Properties predicted by machine learning for materials that may not exist (not first-principles results)

When ordered Hf0.25Ti0.75Zn (space group No. 123) is calculated with ML-r2SCAN meta-GGA, the DOS at the Fermi level is 0.20 per eV per atom.
When GdScTi2Ge2 (space group No. 164) is calculated with ML-r2SCAN meta-GGA, the DOS at the Fermi level is 0.47 per eV per atom.
When Sc3Zr4Rh (space group No. 227) is calculated with ML-r2SCAN meta-GGA, the DOS at the Fermi level is 1.2 per eV per atom.
When Mg5RhCu6 (space group No. 71) is calculated with ML-r2SCAN meta-GGA, the DOS at the Fermi level is 0.36 per eV per atom.
When Eu2VF8 (space group No. 71) is calculated with ML-r2SCAN+U, the DOS at the Fermi level is 1.1 per eV per atom.
When CaSc5 (space group No. 191) is calculated with ML-r2SCAN meta-GGA, the DOS at the Fermi level is 0.8 per eV per atom.
When La3MnIn4FePd12 (space group No. 166) is calculated with ML-r2SCAN meta-GGA, the DOS at the Fermi level is 0.45 per eV per atom.
We ran ML-r2SCAN meta-GGA on La2AgSi (space group No. 11) and found that its DOS at the Fermi level is 0.70 per eV per atom.
We ran ML-r2SCAN meta-GGA on GdMn (space group No. 221) and found that its DOS at the Fermi level is 0.8 per eV per atom.
We ran ML-r2SCAN meta-GGA on ThCu2Sn2 (space group No. 129) and found that its DOS at the Fermi level is 0.23 per eV per atom.
When Ru2Ni5Al (space group Pbam) is calculated with ML-r2SCAN meta-GGA, the DOS at the Fermi level is 0.8 per eV per atom.
We ran ML-r2SCAN meta-GGA on Ru6SnTe2 (space group No. 107) and found that its DOS at the Fermi level is 0.56 per eV per atom.
When Ti9In20Cu6Pd3Rh2 (space group P-31m) is calculated with ML-r2SCAN meta-GGA, the DOS at the Fermi level is 0.42 per eV per atom.
We ran ML-r2SCAN meta-GGA on Mg4Fe4Co12B3Ge (space group No. 187) and found that its DOS at the Fermi level is 0.56 per eV per atom.
When Si5AuGa (space group No. 123) is calculated with ML-r2SCAN meta-GGA, the DOS at the Fermi level is 0.22 per eV per atom.
We ran ML-r2SCAN meta-GGA on Mg6PtSn (space group No. 123) and found that its DOS at the Fermi level is 0.33 per eV per atom.